Estimates, from a fitted model

# ML-estimated static dielectric constant; ML-estimated Debye temperature θ_D [K]
Al3NiAgF12 is 5.2, 479
Sr₀.₀₂Ba₁.₉₈SmNbO₆ is 45, 391
Bi₂Nb₂BaO₉ is 180, 349
PbTi₃Y₂O₁₀ is 160, 494
GdKO₂ is 13, 375
lithium dimolybdate (Li₂Mo₂O₇) (space group P1̄) is 10, 358
Al₂Nd₂CaO₇ is 20, 598
Mn6Zn2P2Pb4O21 is 20, 344
NbTiErO₆ is 26, 481
Sr2Mn0.99Mo0.01O6H6 is 13, 388
AlHgBO₄ (space group Pnma) is 9, 392
ZnLaAlO4 is 17, 492
Sr4In4MoPbO14 is 44, 381
Li₂ZrN₁.₉₉O₀.₀₁ is 36, 686
Mg₂Tm₂Se₅ is 13, 243
SrRb2Ta2O7 is 35, 375